Learned estimates of DFT results for known or invented materials (not simulated directly):

ML-r²SCAN predicts that Ba2Ga3Fe (space group P-4m2) has a predicted band gap with spin-orbit coupling of 0.0 eV.
ML-r2SCAN+U gives YTiO3 (space group P1) a predicted least direct gap of 1.3 eV.
ML-r2SCAN shifted to the HSE06 gap predicts that K2TbDySe2S2 (space group P21/c) has a Abbe number of 13.
ML-r²SCAN gives Ga3SbO6F2 (space group Cmmm) a Debye temperature of the mean phonon frequency of 731 K.